ML-r²SCAN+rVV10 gives the (101) surface of BiPS4 in P-1 an ionization energy of 6.40 eV. ML-r2SCAN gives Lu3TlS6 (30-1) in P21/m an ionization energy of 6.00 eV.